Estimates, from a fitted model

For each compound: ML-estimated thermal conductivity k [W/(m K)]; ML-estimated melting point [K]
LiY0.94Lu0.06F4 | 5.2, 1099
Mn₂B₂O₇ | 13, 1316
Na₂Sn₀.₇₅Ge₀.₂₅F₆ | 2.5, 927
cesium aluminum selenide Cs₃AlSe₃ | 0.50, 1001
HfGeS₄ | 2.1, 1396
K₃RuIBr₆ | 0.53, 692
copper arsenide CuAs₂ | 13, 863
chromium diarsenide | 6.4, 1324